Estimates, from a fitted model

Columns: ML-estimated bulk modulus [gigapascals]; ML-estimated formation enthalpy [eV/atom]; ML-estimated thermal conductivity [W/mK]; ML-estimated Debye temperature [kelvins]; ML-estimated linear thermal expansion coefficient [ppm/K]
ZnAl1.98Cr0.02O4, 210, -3.1, 10.7, 751, 6.7
Zn(CCo)2 [Pn-3m, #224], 190, 0.08, 20.2, 488, 9.9
CaSr8S9, 57, -2.5, 5.0, 329, 13.9
Sb3Mo2As7, 90, -0.13, 3.52, 307, 11.0
RbCdNi2F7, 71, -2.4, 2.17, 351, 15.8
TiCd1.9Mg0.1, 80, -0.12, 15.0, 259, 16.6
CrNbS4, 49, -1.0, 5.1, 313, 10.7
CeCr, 51, 0.03, 6.9, 184, 10.7
CaFe2Sb2, 56, -0.38, 2.46, 218, 16.6
Na2Sb, 21, -0.48, 1.22, 217, 34.9
La2PO6 [C2/c, #15], 120, -3.5, 3.87, 406, 8.8
BaSm2Al2O7, 160, -3.6, 3.16, 528, 9.4
Sr6Cu6Sb8MoAs2, 54, -0.61, 2.17, 232, 16.5
Dy0.96Lu0.04, 41, -0.06, 8.6, 182, 9.9
HoO4, 90, -2.0, 2.75, 354, 16.6
TaW0.15V0.85, 190, -0.04, 24.0, 280, 7.3